formula	symmetry	case	method	result
monoclinic HfTiNb2Si2	P2_1/m	(210) facet	ML-RPBE	RPBE-calculated hydrogen adsorption energy ΔE_H* -1.08 eV
monoclinic Sr6Ca6Cu4NO	Cm	(010) facet	ML-RPBE	RPBE-calculated nitrogen adsorption energy ΔE_N* -0.83 eV